{"formula": "TaZn3LiN4", "sg": "C2/m", "xc": "ML-DFT (PBEsol)", "estimated Eg^dir [eV]": 1.59}
{"formula": "TiTl4O4", "sg": "P-1", "xc": "ML-hybrid DFT (HSE06)", "estimated Eg^dir [eV]": 2.66}
{"formula": "ZrZnBa2S5", "sg": "Cmc21", "xc": "ML-r2SCAN+rVV10", "estimated Eg^dir [eV]": 1.22}
{"formula": "BiAuTe2", "sg": "P42/m", "xc": "ML-hybrid DFT (HSE06)", "estimated Eg^dir [eV]": 1.63}
{"formula": "Ti2HfN4", "sg": "C2/c", "xc": "ML-DFT (r2SCAN)", "estimated Eg^dir [eV]": 0.84}
{"formula": "Al2Sr2O5", "sg": "C2/m", "xc": "ML-GW (G₀W₀@r2SCAN)", "estimated Eg^dir [eV]": 6.29}
{"formula": "Cu2Nb3Sc3S3O10", "sg": "Pbam", "xc": "ML-DFT (r2SCAN)", "estimated Eg^dir [eV]": 1.22}
{"formula": "Au2Al2SeS3", "sg": "C2", "xc": "ML-hybrid DFT (HSE06)", "estimated Eg^dir [eV]": 2.98}